# Approximate values from a learned model for real and hypothetical materials (not first-principles results)

Task: estimate the ML-r2SCAN+rVV10 result for the (100) surface plane of La8CoNi2 (Pbcm, #57).
Answer: surface energy 0.94 J/m²

Q: What does ML-r2SCAN give for the (001) surface plane of ZnInGaAs2S (Cm, #8)?
A: The surface energy is 0.64 J/m².

Q: What does ML-r2SCAN give for the (010) surface plane of Sr9Mn2O8 (C2/m, #12)?
A: The surface energy is 0.62 J/m².

Q: What does ML-r2SCAN give for the (103) surface plane of CaFe2As2 (Ca122) (I4/mmm, #139)?
A: The surface energy is 0.66 J/m².